crystal  space group  method  estimated Eg [eV]
Fe3InCaS2  Immm  ML-DFT-r2SCAN  0.00
Sr2GaSn3Ir3  I4/mmm  ML-DFT-r2SCAN  0.00